Surrogate-model predictions

Compound & Method & Remark & Interfacial work of separation [J/m^2] \\
\hline
WN(0001) (P-6m2) deposited on NbSe₂(0001) (P6₃/mmc) & ML-predicted r2SCAN+rVV10 & - & 1.98 \\
YbPd(110) (Pm-3m) deposited on Ba₂ZnAs₂(010) (Ibam) & ML-predicted r2SCAN+rVV10 & this method failed a lab check: work of separation & 1.02 \\
Hf₅Si₃(10-10) (P6₃/mcm) deposited on MgGeN₂(010) (Pna2₁) & ML-predicted r2SCAN+rVV10 & this method failed a lab check: work of separation & 3.09 \\
Ce₂N₂Se(01-11) (P-3m1) deposited on Ag₂SO₄(011) (Fddd) & ML-predicted r2SCAN+rVV10 & - & 1.18 \\
Ba₂CaWO₆(112) (I4/m) deposited on InGaP₂(100) (P-4m2) [zincblende (110)] & ML-predicted r2SCAN+rVV10 & - & 0.97 \\
BaTiO₃(100) (P4mm) deposited on TlErS₂(0001) (R-3m) & ML-predicted r2SCAN+rVV10 & - & 0.29 \\
TiO(20-1) (C2/m) deposited on CoGa₃(100) (P4₂/mnm) & ML-predicted r2SCAN+rVV10 & - & 2.31 \\
Im-3m W(111) on P63/mcm Zr5Ge3(0001) & ML-predicted r2SCAN+rVV10 & - & 5.1 \\